Surrogate-model predictions

Task: estimate the ML-hybrid DFT (HSE06) result for Si on Hf's site next to interstitial Co in monoclinic HfO2 (P21/c) (remark: shallow levels aren't counted).
Answer: charge-state transition level (3+/2+) referenced to the VBM 1.54 eV

Q: What does ML-predicted hybrid DFT (HSE06) give for interstitial Cu next to interstitial H in alpha-quartz SiO2 (P3221) (remark: shallow levels aren't counted)?
A: The charge-state transition level (3+/2+) referenced to the VBM is 0.67 eV.

Task: estimate the surrogate hybrid DFT (HSE06) result for a C vacancy defect neighboring antisite Si on the C sublattice (VC–SiC) in 4H-SiC (remark: shallow levels aren't counted).
Answer: charge-state transition level (1+/0) referenced to the VBM 1.52 eV